Rough figures, taken from calculations and perturbed at random.

The value we adopt for the approximate r2SCAN metastable transition level above valence band (+2/+1) of Ti on Si's site next to interstitial C in 4H-SiC (P63mc) is 0.16 eV.
Going by approximate r2SCAN+rVV10 with HSE06 band edges, the electron barrier from the lower sheet into the upper for 1L-BiClTe/1L-HfS3 should be 0.45 eV.
According to approximate r2SCAN+rVV10 with HSE06 band edges, the hole barrier from the lower sheet into the upper for 1L-PtSe2/1L-BiTeCl (remark: this method failed a lab check: barrier for holes) equals about -0.68 eV.
In the approximate r2SCAN+rVV10 with HSE06 band edges description of 1L-ZrSe2/1L-HfNBr, the electron barrier from the lower sheet into the upper is -0.9 eV.
This section concerns Cl on S's site next to Cl on S's site in 2H-MoS2 (P63/mmc), whose binding energy (positive if they attract) (between neutral defects) in approximate HSE06 is about 0.3 eV.
In the approximate HSE06 description of La_Hf–H_i in ferroelectric orthorhombic hafnium(IV) oxide, the transition level above valence band (+1/0) is 0.6 eV.
If you need the segregation energy (from the interior of InP) for substitutional Zn on the Al or In site at the In0.5Al0.5As/InP(001) heterointerface (areal density 1.43 × 10¹⁴ cm⁻²), approximate HSE06 gives about -0.1 eV.
As for Ge on Si's site next to Sn on Si's site in alpha-quartz SiO2 (P3221) (remark: the host may rearrange around Ge_Si–Sn_Si(-2); a lower state of Ge_Si–Sn_Si(-2) may be missing), the transition level above valence band (-1/-2) with approximate HSE06 comes out at 6.55 eV.
For Al_Hf–W_Hf in ordered Hf0.5Zr0.5O2 (#7, alloy in an ordered configuration), the approximate PBE0 transition level above valence band (+1/0) is about 3.3 eV.
